Approximate values from a learned model for real and hypothetical materials.

When Ca12Y3Mn4VCr4O32 (Pca21) is calculated with ML-r2SCAN+U, the estimated a_V (lowest direct gap) is 1.40 eV.
When MgCdZn2S4 (I-42m) is calculated with ML-r2SCAN, the estimated a_V (lowest direct gap) is -3.91 eV.
When Cs3AcAs2O6 (P-3m1) is calculated with ML-r2SCAN, the estimated a_V (lowest direct gap) is -0.08 eV.
We ran ML-r2SCAN on SrVAsO6 (Cm) and found that its estimated a_V (lowest direct gap) is -0.30 eV.
We ran ML-r2SCAN on strontium pentafluoroaluminate (SrAlF5) (P-31c) and found that its estimated a_V (lowest direct gap) is -5.53 eV.
When Sr4CoMn2O9 (P1) is calculated with ML-r2SCAN+U, the estimated a_V (lowest direct gap) is -0.66 eV.